NaYTiO₄ (P4/nmm) | ML-r2SCAN meta-GGA | polaron mass for electrons 2.72 m0
LiCa₂IO₆ (Fm3̄m) | ML-r2SCAN meta-GGA | polaron mass for electrons 1.15 m0
CaSrO₂ (Pnma) | ML-r2SCAN meta-GGA | polaron mass for electrons 1.13 m0
PmY₃Sc₄O₁₂ (P1̄) | ML-r2SCAN meta-GGA | polaron mass for electrons 6.1 m0
TmGa3C3 (P63/mmc) | ML-r2SCAN meta-GGA | polaron mass for electrons 0.393 m0
Ba₃SrGaAgSnS₇ (Pmma) | ML-r2SCAN meta-GGA | polaron mass for electrons 0.90 m0
InYTe₃ (Cmcm) | ML-r²SCAN+rVV10 and r²SCAN | polaron mass for electrons 0.43 m0
LiUO₂(AsO₄) (P1̄) | ML-r2SCAN meta-GGA | polaron mass for electrons 14.0 m0
In₃SbO₃ (C2/m) | ML-r2SCAN meta-GGA | polaron mass for electrons 0.356 m0
MgBeSe₂ (I4̄2d) | ML-r2SCAN meta-GGA | polaron mass for electrons 0.43 m0
Sr₂Ag₂BaO₂Se₂ (I4/mmm) | ML-r2SCAN meta-GGA | polaron mass for electrons 0.318 m0
Rb₂Te₂ (Pbam) | ML-r2SCAN meta-GGA | polaron mass for electrons 1.78 m0
Li₃Cd₈VS₁₂ (P4̄) | ML-r²SCAN+rVV10 and r²SCAN | polaron mass for electrons 1.70 m0
In₂BAs₃O₁₂ (P6₃/m) | ML-r2SCAN meta-GGA | polaron mass for electrons 0.64 m0
aluminum monotelluride (C2/m) | ML-r²SCAN+rVV10 and r²SCAN | polaron mass for electrons 0.41 m0
CsZn(CO₃)F (P6̄2m) | ML-r2SCAN meta-GGA | polaron mass for electrons 1.07 m0